# Predictions of a model fitted to DFT for known or invented materials

When LaMnO4 in P21/c is calculated with ML-r²SCAN+U (remark: without LO-TO splitting), the highest optical phonon frequency at Γ is 849 cm-1. When Mn2Cu3Ni3F30 in P2 is calculated with ML-r²SCAN+U (remark: without LO-TO splitting), the highest optical phonon frequency at Γ is 707 cm-1. We ran ML-r²SCAN+U on CaCo3Th4O12 in R3 (remark: without LO-TO splitting) and found that its highest optical phonon frequency at Γ is 643 cm-1. When Ga2WN4 in Pna21 is calculated with ML-r2SCAN (remark: without LO-TO splitting), the highest optical phonon frequency at Γ is 986 cm-1. We ran ML-r2SCAN on Ag3TaS4 in P-43m (remark: without LO-TO splitting) and found that its highest optical phonon frequency at Γ is 384 cm-1. When CuGaInO4 in P4122 is calculated with ML-r2SCAN (remark: without LO-TO splitting), the highest optical phonon frequency at Γ is 664 cm-1. When CaMg14FeO16 in P4/mmm is calculated with ML-r²SCAN+U (remark: without LO-TO splitting), the highest optical phonon frequency at Γ is 652 cm-1. When KTh2(PO4)3 in R-3c is calculated with ML-HSE06 (remark: without LO-TO splitting), the highest optical phonon frequency at Γ is 1196 cm-1.